# Neural-network predictions for known or invented materials

ML-r2SCAN predicts that Ti12Co6Bi (Im-3) has an atomisation energy per atom including spin-orbit effects of 4.71 eV/atom.